Estimated by a model fitted to DFT

Cr$_{3}$C(010)/TiSi(110) was studied in estimated r2SCAN+rVV10, where its work of interfacial separation equals 4.97 J/m^2.

Within estimated r2SCAN+rVV10, BaSe$_{3}$(100)/Sb$_{2}$TeSe$_{2}$(0001) is found to have a work of interfacial separation of 0.32 J/m^2.

Ni$_{2}$In$_{3}$(10-10)/t-ZrO$_{2}$(100) was studied in estimated r2SCAN+rVV10 (remark: this method failed a lab check: work of separation), where its work of interfacial separation equals 1.17 J/m^2.

Within estimated r2SCAN+rVV10, tetragonal Nb3Si(100)/tetragonal copper zinc germanium sulfide (001) (remark: this method failed a lab check: work of separation) is found to have a work of interfacial separation of 2.46 J/m^2.